Formula	Theory	Remark	Result
a-PrScO$_{3}$–4H-SiC interface	ML-r²SCAN with hybrid band edges	a learned potential made the glass; this method failed a lab check; 4f levels left out	conduction-band offset ΔE$_{c}$ (PrScO$_{3}$ relative to 4H-SiC) 0.21 eV
a-Nd$_{0.6}$Ga$_{0.4}$O$_{0.91}$N$_{0.39}$–gallium antimonide interface	ML-r²SCAN with hybrid band edges	a learned potential made the glass; this method failed a lab check; 4f levels left out	conduction-band offset ΔE$_{c}$ (Nd$_{0.6}$Ga$_{0.4}$O$_{0.91}$N$_{0.39}$ relative to GaSb) 1.38 eV
a-Zr$_{0.9}$Ba$_{0.1}$O$_{1.9}$–indium arsenide interface	ML-r²SCAN with hybrid band edges	a learned potential made the glass; this method failed a lab check	conduction-band offset ΔE$_{c}$ (Zr$_{0.9}$Ba$_{0.1}$O$_{1.9}$ relative to InAs) 3.02 eV
a-Si$_{0.7}$Nb$_{0.3}$O$_{1.84}$N$_{0.2}$–gallium nitride interface	ML-r²SCAN with hybrid band edges	a learned potential made the glass; this method failed a lab check	conduction-band offset ΔE$_{c}$ (Si$_{0.7}$Nb$_{0.3}$O$_{1.84}$N$_{0.2}$ relative to GaN) 1.76 eV
a-Mg$_{0.6}$Hf$_{0.4}$O$_{1.4}$–4H-SiC interface	ML-r²SCAN with hybrid band edges	a learned potential made the glass; this method failed a lab check	conduction-band offset ΔE$_{c}$ (Mg$_{0.6}$Hf$_{0.4}$O$_{1.4}$ relative to 4H-SiC) 0.53 eV
amorphous Sn0.9Zr0.1Te2 on monolayer MoS2	ML-r²SCAN with hybrid band edges	a learned potential made the glass; this method failed a lab check	conduction-band offset ΔE$_{c}$ (Sn$_{0.9}$Zr$_{0.1}$Te$_{2}$ relative to MoS$_{2}$) 1.15 eV
a-Sr$_{0.7}$Ga$_{0.3}$O$_{1.59}$N$_{0.18}$–gallium nitride interface	ML-r²SCAN with hybrid band edges	a learned potential made the glass; this method failed a lab check	conduction-band offset ΔE$_{c}$ (Sr$_{0.7}$Ga$_{0.3}$O$_{1.59}$N$_{0.18}$ relative to GaN) 1.32 eV
a-B$_{0.7}$Ga$_{0.3}$O$_{1.29}$P$_{0.14}$–InGaAs$_{2}$ interface	ML-r²SCAN with hybrid band edges	a learned potential made the glass; this method failed a lab check	conduction-band offset ΔE$_{c}$ (B$_{0.7}$Ga$_{0.3}$O$_{1.29}$P$_{0.14}$ relative to InGaAs$_{2}$) 3.67 eV
a-Zr$_{0.8}$Si$_{0.2}$O$_{2}$–tungsten diselenide monolayer interface	ML-r²SCAN with hybrid band edges	a learned potential made the glass; this method failed a lab check	conduction-band offset ΔE$_{c}$ (Zr$_{0.8}$Si$_{0.2}$O$_{2}$ relative to WSe$_{2}$) 1.12 eV
a-Al$_{0.8}$Tm$_{0.2}$O$_{1.5}$–gallium nitride interface	ML-r²SCAN with hybrid band edges	a learned potential made the glass; this method failed a lab check; 4f levels left out	conduction-band offset ΔE$_{c}$ (Al$_{0.8}$Tm$_{0.2}$O$_{1.5}$ relative to GaN) 2.33 eV
a-Ti$_{0.6}$Tm$_{0.4}$O$_{1.8}$–gallium nitride interface	ML-r²SCAN with hybrid band edges	a learned potential made the glass; this method failed a lab check; 4f levels left out	conduction-band offset ΔE$_{c}$ (Ti$_{0.6}$Tm$_{0.4}$O$_{1.8}$ relative to GaN) 0.90 eV
amorphous TaScO4 on GaN	ML-r²SCAN with hybrid band edges	a learned potential made the glass; this method failed a lab check	conduction-band offset ΔE$_{c}$ (TaScO$_{4}$ relative to GaN) 1.60 eV
amorphous Be2Al2O5 on GaN	ML-r²SCAN with hybrid band edges	a learned potential made the glass; this method failed a lab check	conduction-band offset ΔE$_{c}$ (Be$_{2}$Al$_{2}$O$_{5}$ relative to GaN) 2.85 eV
a-Si$_{0.9}$Nb$_{0.1}$O$_{2.05}$–InGaSb$_{2}$ interface	ML-r²SCAN with hybrid band edges	a learned potential made the glass; this method failed a lab check	conduction-band offset ΔE$_{c}$ (Si$_{0.9}$Nb$_{0.1}$O$_{2.05}$ relative to InGaSb$_{2}$) 3.49 eV
a-La$_{0.8}$Hf$_{0.2}$O$_{1.6}$–gallium nitride interface	ML-r²SCAN with hybrid band edges	a learned potential made the glass; this method failed a lab check	conduction-band offset ΔE$_{c}$ (La$_{0.8}$Hf$_{0.2}$O$_{1.6}$ relative to GaN) 1.79 eV
amorphous Ti0.7Ga0.3O1.85 on 4H-SiC	ML-r²SCAN with hybrid band edges	a learned potential made the glass; this method failed a lab check	conduction-band offset ΔE$_{c}$ (Ti$_{0.7}$Ga$_{0.3}$O$_{1.85}$ relative to 4H-SiC) -0.16 eV
a-Lu$_{2}$O$_{3}$–gallium phosphide interface	ML-r²SCAN with hybrid band edges	a learned potential made the glass; this method failed a lab check	conduction-band offset ΔE$_{c}$ (Lu$_{2}$O$_{3}$ relative to GaP) 1.20 eV
a-Y$_{0.7}$Hf$_{0.3}$O$_{1.41}$N$_{0.16}$–germanium interface	ML-r²SCAN with hybrid band edges	a learned potential made the glass; this method failed a lab check	conduction-band offset ΔE$_{c}$ (Y$_{0.7}$Hf$_{0.3}$O$_{1.41}$N$_{0.16}$ relative to Ge) 2.37 eV
amorphous Hf0.8Al0.2O1.9 on SiGe	ML-r²SCAN with hybrid band edges	a learned potential made the glass; this method failed a lab check	conduction-band offset ΔE$_{c}$ (Hf$_{0.8}$Al$_{0.2}$O$_{1.9}$ relative to SiGe) 2.11 eV
a-Nb$_{0.6}$In$_{0.4}$O$_{2.1}$–4H-SiC interface	ML-r²SCAN with hybrid band edges	a learned potential made the glass; this method failed a lab check	conduction-band offset ΔE$_{c}$ (Nb$_{0.6}$In$_{0.4}$O$_{2.1}$ relative to 4H-SiC) -0.46 eV
a-Sn$_{0.8}$In$_{0.2}$O$_{1.9}$–tungsten disulfide monolayer interface	ML-r²SCAN with hybrid band edges	a learned potential made the glass; this method failed a lab check	conduction-band offset ΔE$_{c}$ (Sn$_{0.8}$In$_{0.2}$O$_{1.9}$ relative to WS$_{2}$) -1.75 eV
a-Al$_{0.5}$In$_{0.5}$O$_{1.29}$N$_{0.14}$–4H-SiC interface	ML-r²SCAN with hybrid band edges	a learned potential made the glass; this method failed a lab check	conduction-band offset ΔE$_{c}$ (Al$_{0.5}$In$_{0.5}$O$_{1.29}$N$_{0.14}$ relative to 4H-SiC) -1.46 eV
a-Ti$_{0.8}$Y$_{0.2}$O$_{1.9}$–gallium phosphide interface	ML-r²SCAN with hybrid band edges	a learned potential made the glass; this method failed a lab check	conduction-band offset ΔE$_{c}$ (Ti$_{0.8}$Y$_{0.2}$O$_{1.9}$ relative to GaP) 0.24 eV
a-Al$_{0.5}$Ta$_{0.5}$O$_{1.45}$N$_{0.36}$–silicon interface	ML-r²SCAN with hybrid band edges	a learned potential made the glass; this method failed a lab check	conduction-band offset ΔE$_{c}$ (Al$_{0.5}$Ta$_{0.5}$O$_{1.45}$N$_{0.36}$ relative to Si) 0.55 eV